compound, symmetry, system, theory, remark, formation energy with Fermi level at valence band top (charge 0) [eV]
Ag2GeS3, Cmc21, "Sc on Ge's site, in the growth that favours it most", ML-r2SCAN with HSE06 band edges, further charges may be stable, 1.5
Cu2WO4, P-1, "H interstitial, optimal growth conditions for forming the defect", ML-r2SCAN with HSE06 band edges, further charges may be stable, 1.6